Estimated by a model fitted to DFT

compound; functional; remark; interfacial work of separation [J/m^2]
Pnnm Zr2Se (010)/P63/m Sr3GaN3 (0001); estimated r2SCAN+rVV10; this method failed a lab check: work of separation; 2.07
film of CuAu (101) on LaInO3 (100) (orthorhombic perovskite type); estimated r2SCAN+rVV10; this method failed a lab check: a work of adhesion's change between two substrates; 1.17